ML estimates:

orthorhombic Sn$_{16}$Ge$_4$AsP$_3$Br$_4$ [P2$_1$2$_1$2, no. 18] by ML-r2SCANh => formation energy per atom -0.17 eV/atom
cubic YN(100) deposited on tetragonal MgF$_2$(100) by ML-r2SCAN+rVV10 with HSE06 band edges => valence band lineup (YN measured from MgF$_2$) 6.92 eV
amorphous Al53Si24Ti12Hf11 oxynitride with 35% N by ML-r2SCAN (remark: a learned potential made the glass) => static relative permittivity ε$_r$ 11.5
amorphous Al50Ba34Si13Cu3 oxynitride with 15% N by ML-r2SCAN (remark: a learned potential made the glass) => static relative permittivity ε$_r$ 11.1
kesterite-type Cu$_2$ZnGeTe$_4$, Li on the Zn site by ML-HSE06 (remark: further charges may be stable) => acceptor level (0/-1) above E$_v$ 0.03 eV
amorphous Ta56Al38Te6 oxide by ML-r2SCAN (remark: a learned potential made the glass) => static relative permittivity ε$_r$ 13.3
Ag2SnTe3 [P21/c], neutral Ag vacancy, Ag-rich by ML-r2SCAN => formation energy E$_f$ 0.34 eV
rhombohedral BaIn$_2$AgAsS$_6$ [R$\bar{3}$, no. 148] by ML-r2SCAN+rVV10 => B$_0$ 47.9 GPa
Na5LuW4O16 [I41/a] by ML-r2SCAN => G 23.0 GPa
monolayer ZrS$_3$ in contact with ZrSiSe by ML-r2SCAN+rVV10 with HSE06 band edges (remark: this method failed a lab check) => n-type SBH 0.29 eV
TiN(001)/NbC(110) by ML-r2SCAN+rVV10 (remark: this method failed a lab check) => interface separation energy 2.70 J/m^2
rhombohedral CuHgSbS$_3$ [R$\bar{3}$, no. 148] by ML-r2SCAN => electronic contribution to the dielectric constant from r2SCAN 11.3
Ag2TeBr6 [R-3] by ML-r2SCAN+rVV10 => conduction-band effective mass 1.19 m_e
rhombohedral Cd$_2$FeV$_3$O$_8$ [R$\bar{3}$m, no. 166] by ML-r2SCAN+U and HSE06 => ε$_s$ 13.6
cubic WSBr [F$\bar{4}$3m, no. 216], (1 1 0)-oriented surface by ML-r2SCAN => surface energy γ 0.46 J/m^2
stack of two Nb$_2$PdSe$_6$ monolayers by ML-r2SCAN+rVV10 (remark: this method failed a lab check) => separation energy per unit area 0.355 J/m^2
triclinic K$_2$Si$_2$Te$_6$Mo$_3$Pt [P$\bar{1}$, no. 2], (1 0 $\bar{1}$)-oriented surface by ML-r2SCAN => ionization energy 3.92 eV
tetragonal Nb$_4$Ir$_2$Pd$_5$Pt$_2$ [I4/m, no. 87], (0 0 1)-oriented surface by ML-RPBE => DFT (RPBE) adsorption energy for N* -0.59 eV
ZnSe–InGaP (In fraction 0.8125) heterointerface, pseudomorphic on GaAs(110) by ML-HSE06+SOC (remark: this method failed a lab check) => valence band lineup (ZnSe measured from In$_{0.8125}$Ga$_{0.1875}$P) -0.62 eV
orthorhombic AgGaN$_2$ [Pna2$_1$, no. 33] by ML-GW (G0W0 from r2SCAN) => predicted band gap 1.31 eV
Fm-3m ScSe(100) on Pm-3m LaCd(110) by ML-r2SCAN+rVV10 (remark: this method failed a lab check) => work of separation per unit area 1.22 J/m^2
tetragonal Sm$_2$O$_2$Te [I4/mmm, no. 139], (1 0 1)-oriented surface, from the bulk band edges by ML-r2SCAN (remark: 4f levels left out) => ionization energy 3.36 eV
tetragonal Cr$_2$ZnPt$_2$ [P4/nmm, no. 129], (1 0 4)-oriented surface by ML-RPBE => DFT (RPBE) adsorption energy for H* -0.45 eV
cubic AlSb(110)/cubic InP(100) by ML-r2SCAN+rVV10 (remark: this method failed a lab check) => work of separation per unit area 1.32 J/m^2
Co(0001) on LiGaO2(010) (β-NaFeO2 structure) by ML-r2SCAN+rVV10 (remark: this method failed a lab check) => interface separation energy 1.55 J/m^2
orthorhombic MnFe$_{53}$ [Pmn2$_1$, no. 31] by ML-r2SCAN => intrinsic resistivity at 300 K 28.8 uOhm cm
α-Ge$_3$N$_4$(10$\bar{1}$0)/antifluorite Na$_2$Te(110) by ML-r2SCAN+rVV10 (remark: this method failed a lab check) => work of separation per unit area 1.22 J/m^2
orthorhombic PrFe(CCl)$_6$·4H$_2$O [Cmcm, no. 63] by ML-r2SCAN+rVV10 => conduction-band effective mass 28 m_e
tetragonal Fe$_5$As$_2$Te$_2$ [P4$_2$/m, no. 84] by ML-r2SCAN => formation energy per atom -0.04 eV/atom
melt-quenched amorphous Zn$_{0.57}$Hf$_{0.43}$O$_{1.43}$ by ML-r2SCAN+rVV10 (remark: a learned potential made the glass) => density (d) 7.62 g/cm³
monoclinic CaYF$_5$ [C2/c, no. 15] by ML-HSE06 => predicted band gap 9.60 eV
melt-quenched amorphous YSiAlTiO$_x$N$_y$ (Y:Si:Al:Ti = 40:37:18:5, O:N = 60:40) by ML-r2SCAN (remark: a learned potential made the glass) => energy of formation -2.54 eV/atom